Estimated by a model fitted to DFT

compound; space group; system; functional; result
Y3Al5O12; Ia-3d; interstitial Fe, q = +2, garnet; ML-r2SCAN; migration enthalpy 0.76 eV
bixbyite In2O3; Ia-3; Hf_In-Ni_In pair; surrogate HSE06; binding energy evaluated at mid-gap 0.41 eV
monoclinic HfO2; -; complex of interstitial N and the N interstitial at nearest-neighbour separation; ML-HSE06; binding energy (positive if they attract) (N_i(-3) + N_i(-3) → N_i–N_i(-6)) -1.05 eV
AlAs; -; +4 state of the Si interstitial, zinc-blende; ML-r2SCAN; diffusion barrier 1.92 eV